Properties predicted by machine learning for known or invented materials (not first-principles results).

* melt-quenched amorphous silicon aluminum phosphorus oxide (Si₀.₈₆Al₀.₁₁P₀.₀₃O₁.₉₆): ML-r2SCAN+rVV10 (remark: a learned potential made the glass) formation energy -2.96 eV/atom
* a-W-Fe-Hf (17 at.% Fe and 16 at.% Hf, balance W): ML-r2SCAN (remark: a learned potential made the glass) formation energy 0.32 eV/atom
* melt-quenched amorphous zirconium niobium barium hafnium oxide (Zr₀.₄₈Nb₀.₃₄Ba₀.₁₃Hf₀.₀₅O₂.₀₄): ML-r2SCAN+rVV10 (remark: a learned potential made the glass) formation energy -3.36 eV/atom
* amorphous Ta13Se60Te27: ML-r2SCAN+rVV10 (remark: a learned potential made the glass) formation energy -0.23 eV/atom
* melt-quenched amorphous Sr-Se-Al (35 at.% Se and 15 at.% Al, balance Sr): ML-r2SCAN+rVV10 (remark: a learned potential made the glass) formation energy -1.32 eV/atom
* amorphous Te44Si29Al27 oxide: ML-r2SCAN+rVV10 (remark: a learned potential made the glass) formation energy -2.15 eV/atom
* amorphous In54Zn32Ba14 oxide: ML-r2SCAN+rVV10 (remark: a learned potential made the glass) formation energy -1.86 eV/atom
* melt-quenched amorphous AlYON (28.9 at.% Al, 15.6 at.% Y, 33.3 at.% O and 22.2 at.% N): ML-r2SCAN+rVV10 (remark: a learned potential made the glass) formation energy -2.62 eV/atom
* amorphous C47N28Si17H8 at 2.887 g/cm³: ML-r2SCAN+rVV10 (remark: a learned potential made the glass) formation energy -0.16 eV/atom
* amorphous Si69P26Y5 oxide: ML-r2SCAN+rVV10 (remark: a learned potential made the glass) formation energy -2.82 eV/atom
* a-Fe-B-Nb (19 at.% B and 10 at.% Nb, balance Fe): ML-r2SCAN (remark: a learned potential made the glass) formation energy 0.04 eV/atom
* amorphous Al72Si15Y13 oxide: ML-r2SCAN+rVV10 (remark: a learned potential made the glass) formation energy -3.27 eV/atom